# Learned estimates of DFT results for real and hypothetical materials

With ML-r2SCAN meta-GGA, we obtain for Hf3Rh2NiIn3 [P-62m] a ν of 0.309.

Calculations on Ra5AsSe4 [I4/mmm] with ML-r2SCAN+rVV10 yield a density of 6.48 g/cc.

With ML-r2SCAN+rVV10, we obtain for the (01-13) surface of BaF2 [P-3m1] a predicted E_g(surface) of 6.83 eV.

With ML-r2SCAN meta-GGA, we obtain for phosphorus dioxide fluoride [Cc] (for T = 300 K) a κ_L at 100 nm grain size of 2.58 W/mK.